Estimated by a model fitted to DFT

Formula  System  Method  Remark  Transition level below conduction band (+1/0) [eV]
4H-SiC  magnesium-fluorine pair (Mg_Si–F_i)  ML-HSE06  shallow levels aren't counted  2.62